Calculated results with some random noise added

- HfZrO4 [Pc], C_O-N_O complex, an ordered alloy: approximate HSE06 (remark: a level of C_O–N_O may be missing) transition level above valence band (+1/0) 3.65 eV
- 2H-MoS2 [P63/mmc], C-on-S substitution and Se at a site normally held by S side by side: approximate HSE06 (remark: C_S–Se_S(-2) has its parts in two layers) charge-conserving binding energy for C_S(-2) + Se_S(0) → C_S–Se_S(-2) 0.14 eV